Surrogate-model predictions

Calculations on oP10-CrB4(001) grown on hexagonal Ta3AlC2(0001) with ML-r²SCAN+rVV10 yield a work of separation of 5.47 J/m².
With ML-r²SCAN+rVV10, we obtain for Pm-3m YZn(110) on P4132 Ta3Al2C(110) a work of separation of 3.34 J/m².